# Machine-learning estimates for materials that may not exist (not first-principles results)

| Crystal | Functional | Closest atomic contact across the interface [Å] |
|---|---|---|
| Fm-3m Rh(111) on Fddd InOF(100) | ML-r2SCAN+rVV10 | 2.10 |
| hexagonal BeO(10-10)/orthorhombic FeAl3Si2(001) stack | ML-r2SCAN+rVV10 | 1.90 |